Estimated by a model fitted to DFT

Q: What does surrogate r2SCAN+rVV10 give for ε-Cu$_{15}$Si$_{4}$(110) on a cubic Laves phase NdPt$_{2}$(110) substrate?
A: The work of separation is 3.1 J/m².

Q: What does surrogate r2SCAN+rVV10 give for I4/mmm TaNi2(001) on Fm-3m Rh2P(110)?
A: The work of separation is 3.8 J/m².

Q: What does surrogate r2SCAN+rVV10 give for cubic TbHg(110) on an α-Pt$_{2}$Si(100) substrate?
A: The work of separation is 3 J/m².

Task: estimate the surrogate r2SCAN+rVV10 result for tetragonal AgTaF$_{6}$(001) on a tetragonal BaS$_{3}$(001) substrate.
Answer: work of separation 0.4 J/m²

Task: estimate the surrogate r2SCAN+rVV10 result for α-Ta(110) on a cubic SnTe(111) substrate (remark: this method failed a lab check: work of separation).
Answer: work of separation 2.6 J/m²

Q: What does surrogate r2SCAN+rVV10 give for Pm-3n Nb3Au(111) on Pnnm Zr2Se(010)?
A: The work of separation is 3.1 J/m².

Q: What does surrogate r2SCAN+rVV10 give for rhombohedral B$_{6}$As(01$\bar{1}$2) on a cubic ZnS(110) substrate?
A: The work of separation is 1.7 J/m².

Task: estimate the surrogate r2SCAN+rVV10 result for pyrite-type PdSb$_{2}$(100) on a tetragonal Ni$_{2}$B(101) substrate.
Answer: work of separation 2.2 J/m²

Q: What does surrogate r2SCAN+rVV10 give for Pm-3m MgAu(100) on Fm-3m Pt(100)?
A: The work of separation is 4.5 J/m².

Q: What does surrogate r2SCAN+rVV10 give for orthorhombic LaYO$_{3}$(001) on a cubic ZrO$_{2}$(110) substrate?
A: The work of separation is 2.5 J/m².

Task: estimate the surrogate r2SCAN+rVV10 result for C15 LuIr$_{2}$(110) on an orthorhombic Sr$_{3}$GeO(100) substrate (remark: this method failed a lab check: work of separation).
Answer: work of separation 2.4 J/m²

Task: estimate the surrogate r2SCAN+rVV10 result for tetragonal Zr$_{5}$Te$_{4}$(100) on a rhombohedral Sb(0001) substrate.
Answer: work of separation 0.4 J/m²